| Compound | Symmetry | Case | Functional | Result |
|---|---|---|---|---|
| hafnium tin oxide Hf₅Sn₇O₂₄ | #1 | - | ML-r²SCAN | phonon free energy F_ph(50 K) 69 meV per atom |
| intermetallic Y₃Zn₂Cu₄ | #156 | - | ML-r2SCAN+rVV10 | second-order elastic constant C13 60 GPa |
| KTaP₂Se₆ | #189 | - | ML-r2SCAN+rVV10 | volume 28 Å^3/atom |
| potassium tin selenide K₂SnSe₂ | #19 | 300 K | ML-r²SCAN | median τ of heat-carrying phonons 7 ps |
| tin aluminum germanide SnAl₂Ge₂ | #139 | - | ML-r²SCAN | minimum unscreened plasma energy over polarizations 3.6 eV |
| calcium tin bismuth oxide Ca₂Sn₄Bi₂O₁₁ | #18 | - | ML-r2SCAN shifted to the HSE06 gap | Abbe number 11 |
| intermetallic MnMg₂Au₂Ga₂ | #115 | - | ML-r²SCAN | reflectance at a wavelength of 633 nm 63 % |
| intermetallic Sr₃Zn₃In | #12 | - | ML-r²SCAN | spectral width of the indefinite-permittivity range 0.00 eV |